Properties predicted by machine learning for materials that may not exist

V3Rh on ZnTe(110); ML-DFT-r2SCAN; areal energy density of the interface: 1.34 J/m2
NbC/Ga₂AsP(001) interface; ML-DFT-r2SCAN; areal energy density of the interface: 0.74 J/m2
Co₃B/Ge(001) interface; ML-DFT-r2SCAN; areal energy density of the interface: 1.55 J/m2
PdSn₃/ZnTe(001) interface; ML-DFT-r2SCAN; areal energy density of the interface: 0.54 J/m2
Be₂Fe/AlSb(001) interface; ML-DFT-r2SCAN; areal energy density of the interface: 1.95 J/m2
WIr₃/Ge(111) interface; ML-DFT-r2SCAN; areal energy density of the interface: 1.09 J/m2
Ta5Si3 on diamond(001); ML-DFT-r2SCAN; areal energy density of the interface: 4.32 J/m2
Ho/GaP(001) interface; ML-DFT-r2SCAN; areal energy density of the interface: -3.30 J/m2